# A fitted model's guesses for materials that may not exist (not calculations)

Crystal	Space group	Functional	Result
Ag2 Ge1 Hg1 S4	I-42m, No. 121	ML-HSE06 with spin-orbit coupling where it matters, averaged at 300 K, over all directions	mean hole mass in HSE06 0.91 mₑ
Bi1 Li1 Pb8 Se12 Sr2	P-1, No. 2	ML-r2SCAN	hole mass 0.35 m_e
B12 Si2 Zn1	Pnma, No. 62	ML-r2SCAN	hole mass 0.92 m_e
Br4 Ca1 Cs1 K1	I4mm, No. 107	ML-r2SCAN+rVV10	hole mass 3.24 m_e
TiNiSn (titanium nickel tin)	F-43m, No. 216	ML-r2SCAN	hole mass 1.33 m_e
Bi1 Ru1 S1	P2_1/c, No. 14	ML-r2SCAN+rVV10	hole mass 0.77 m_e
Ge1 N4 Si2	I-42d, No. 122	ML-r2SCAN	hole mass 1.60 m_e
Rb(IrO2)2(C2O4)2(OH)·2H2O	P2_1/m, No. 11	ML-r2SCAN+U	hole mass 6.6 m_e
CaCdS2	P3m1	ML-r2SCAN	hole mass 1.45 m_e
Cd1 O6 Zn2	P321, No. 150	ML-r2SCAN	hole mass 2.51 m_e
Br6 Cs3 K1 Li2	C2/m, No. 12	ML-r2SCAN+rVV10	hole mass 3.22 m_e
Ga1 Nd3 O6	P2/m, No. 10	ML-r2SCAN	hole mass 2.83 m_e
NaBaAgSiO4	P213	ML-r2SCAN	hole mass 4.4 m_e
Co2 Ga1 O6 Y1	Pnma, No. 62	ML-r2SCAN+U	hole mass 6.0 m_e
Co1 Mg1 O10 Pd3 Ta2	P4_2/mnm, No. 136	ML-r2SCAN	hole mass 3.3 m_e
F6 Fr3 Ga1	Fm-3m, No. 225	ML-r2SCAN	hole mass 8.1 m_e
Ag2 Ba1 Se2	R-3m, No. 166	ML-r2SCAN	hole mass 0.60 m_e
Al1 Ni2 Sb1 Ti2	I-42d, No. 122	ML-r2SCAN	hole mass 2.10 m_e
C1 Ca2	Fm-3m, No. 225	ML-r2SCAN	hole mass 1.83 m_e
C18H10Br2Se2O2S	C2/c, No. 15	ML-r2SCAN+rVV10	hole mass 5.6 m_e
Ba1 Mn1 Na2 O8 P2	P-3m1, No. 164	ML-r2SCAN+U	hole mass 5.4 m_e
Sc2S2BrCl	Pmm2	ML-r2SCAN+rVV10	hole mass 0.68 m_e
CaTaO2N (calcium tantalum oxynitride)	Pmc2_1, No. 26	ML-r2SCAN	hole mass 1.10 m_e
Hf26 O49 Se3	P1, No. 1	ML-r2SCAN	hole mass 5.7 m_e